A fitted model's guesses for known or invented materials (not calculations)

Calculations on the (0001) face of rhombohedral SnAs4 (R-3m) with ML-r²SCAN+rVV10 yield a work function of 4.71 eV.
With ML-r²SCAN, we obtain for the (113) surface of Y2CoPd (P4/mmm) a work function of 3.24 eV.
With ML-r²SCAN, we obtain for the (110) surface of PaFeAs (F-43m) a work function of 3.30 eV.
With ML-r²SCAN, we obtain for the (0001) surface of Mg7Zr2In16Ag8 (P-6m2) a work function of 4.04 eV.
With ML-GGA-PBEsol, we obtain for the (0001) face of rhombohedral Ti9C8O2 (R-3m) a work function of 6.04 eV.
Calculations on the (101) face of tetragonal YTi2Ir2 (I4/mmm) with ML-r²SCAN yield a work function of 3.09 eV.
With ML-r²SCAN, we obtain for the (001) face of monoclinic VSe2 (C2/m) a work function of 5.63 eV.
With ML-r²SCAN, we obtain for the (112) face of tetragonal SrRhGeH (P4/mmm) a work function of 3.34 eV.
Calculations on the (010) surface of Mn2Au3 (Cmcm) with ML-r²SCAN yield a work function of 4.60 eV.
Calculations on the (110) face of cubic LiPtPb (F-43m) with ML-r²SCAN+rVV10 yield a work function of 4.00 eV.
With ML-r²SCAN, we obtain for the (10-17) face of rhombohedral Y5O3S2 (R-3m) a work function of 2.67 eV.
With ML-r²SCAN, we obtain for the (001) face of monoclinic Sc5Ga2Fe3Rh8 (Pm) a work function of 3.93 eV.